Predictions of a model fitted to DFT for possibly hypothetical materials (not calculations).

Task: estimate the ML-r²SCAN result for Rb2NaIrCl6 (P-3m1).
Answer: r2SCAN electronic dielectric constant 2.9

Task: estimate the ML-r²SCAN result for Na2SiO3 (sodium metasilicate) (P2_1/c).
Answer: r2SCAN electronic dielectric constant 2.4